Estimates, from a fitted model

# ML-estimated formation enthalpy [eV atom⁻¹]; ML-estimated average atomic volume [Å³]
chromium niobium arsenide (Cr0.02Nb0.98As) -0.71 17.29
Ca2CoSO6 -2.44 12.22
BiS0.15Se0.85I -0.36 31.7
NaTe -0.80 32.0
TlHoF4 -3.46 16.37
Cu3O2 -0.65 12.25
YbSn2 intermetallic -0.61 26.5
rubidium aluminum bromide (RbAlBr4) (P2_1/c) -1.69 36.0